Crystal & Symmetry & System & Functional & Remark & Result \\
\hline
Ba$_{3}$Hf$_{2}$VGe$_{3}$O$_{15}$ & #67 & vanadium self-interstitial, at the chemical potential limit most favorable to the defect & ML-r2SCAN with HSE06 band edges & further charges may be stable & defect formation energy E^f for a mid-gap Fermi level 2.78 eV \\
Ga$_{3}$GeSbAs$_{2}$ & #44 & neutral Sb-site vacancy, Sb-rich regime & ML-r2SCAN & - & E$_{f}$ 2.64 eV \\
melt-quenched amorphous Si$_{0.55}$Na$_{0.25}$P$_{0.2}$O$_{1.72}$ & - & - & ML-r2SCAN+rVV10 & a learned potential made the glass & ΔE$_{f}$ -2.73 eV atom⁻¹ \\
Y$_{2}$Mo$_{3}$O$_{12}$ & #60 & neutral Y-site vacancy, Y-rich regime & ML-r2SCAN+U & - & E$_{f}$ 15.12 eV \\
SnC$_{2}$O$_{4}$(22-1) surface & #15 & - & ML-r2SCAN+U+rVV10 & - & IP 6.48 eV \\
H-terminated diamond (100) with a WB$_{2}$ overlayer & - & - & ML-r2SCAN & - & interface energy 2.78 J m⁻² \\
Al14O41(O2) & P-1 & - & ML-r2SCAN & - & formation energy per atom -1.77 eV atom⁻¹ \\
SrS (100) deposited on MoSe$_{2}$ (0001) & - & - & ML-r2SCAN+rVV10 with HSE06 band edges & - & band offset VBM(SrS) − VBM(MoSe$_{2}$) -0.05 eV \\